Approximate values: calculated results with some random noise added.

For the Si0.5Ge0.5/Si(110) heterojunction with N on an interfacial Ge or Si site (1.19×10¹⁴ per cm²) (remark: another sort of site lies lower; the alloy is an ordered stand-in), the segregation energy from bulk Si expected from approximate DFT (r2SCAN) is about -0.16 eV.
Method: approximate DFT (r2SCAN); property: energy of segregation to the interface from within In0.5Al0.5As; structure: Ga in place of Al or In at the interface of In0.5Al0.5As on InP(001) (0.72×10¹⁴ per cm²); value: -0.03 eV.
The segregation energy from bulk Si that approximate DFT (r2SCAN) assigns to Br (interstitial) at the boundary between the GaP layer and the underlying Si(001) (0.84×10¹⁴ per cm²) is 0.34 eV.
Approximate DFT (r2SCAN) puts the energy of segregation to the interface from within AlN for F as an interstitial at the interface of AlN on GaN(0001) (2.85×10¹⁴ per cm²) at about -0.08 eV.
[approximate DFT (r2SCAN)] The energy of segregation to the interface from within InP for the Mg-on-Ga or Mg-on-In substitutional defect at the interface of In0.5Ga0.5As on (001) InP (1.43×10¹⁴ per cm²) is -0.09 eV.
This section concerns Be in place of Al or Ga at the interface of Al0.25Ga0.75N on GaN(0001) (2.85×10¹⁴ per cm²), whose energy of segregation to the interface from within Al0.25Ga0.75N in approximate DFT (r2SCAN) is about -0.01 eV.
Question: For Sn_Ge or Sn_Si at the Si0.5Ge0.5/Ge(001) heterointerface (0.78×10¹⁴ per cm²) (remark: the alloy is an ordered stand-in), what is the energy of segregation to the interface from within Si0.5Ge0.5 in approximate DFT (r2SCAN)? Answer: -0.02 eV.
The segregation energy from bulk Ge for O (interstitial) at the boundary between the GaAs layer and the underlying Ge(110) (1.46×10¹⁴ per cm²), according to approximate DFT (r2SCAN), is about -0.23 eV.
Result for Bi in place of As at the interface of In0.25Ga0.75As on GaAs(001) (1.56×10¹⁴ per cm²), approximate DFT (r2SCAN) level, energy of segregation to the interface from within In0.25Ga0.75As: 0.0 eV.
The approximate DFT (r2SCAN) value of the segregation energy from bulk Si for Pb in place of Ge or Si at the interface of Si0.5Ge0.5 on Si(111) (0.65×10¹⁴ per cm²) (remark: the alloy is an ordered stand-in) is -0.05 eV.
Approximate DFT (r2SCAN) | Mg in place of Al or Ga at the interface of Al0.25Ga0.75N on GaN(0001) (2.85×10¹⁴ per cm²) | energy of segregation to the interface from within GaN | about -0.04 eV
What does approximate DFT (r2SCAN) give for the energy of segregation to the interface from within Al0.25Ga0.75As of the Cd-on-Al or Cd-on-Ga substitutional defect at the interface of Al0.25Ga0.75As on (001) GaAs (1.56×10¹⁴ per cm²)? 0.02 eV.
Here the energy of segregation to the interface from within In0.5Al0.5P for O incorporated on the P sublattice at the In0.5Al0.5P-on-In0.5Ga0.5P(001) interface (1.55×10¹⁴ per cm²) is given by approximate DFT (r2SCAN) as about -0.01 eV.
The approximate DFT (r2SCAN) result for the segregation energy from bulk Ge of Be_Ge or Be_Si at the Si0.5Ge0.5/Ge(001) heterointerface (0.78×10¹⁴ per cm²) (remark: the alloy is an ordered stand-in) is 0.06 eV.
The energy of segregation to the interface from within GaAs that approximate hybrid DFT (HSE06) assigns to the B-on-Al or B-on-Ga substitutional defect at the interface of Al0.25Ga0.75As on (001) GaAs (1.56×10¹⁴ per cm²) is -0.06 eV.
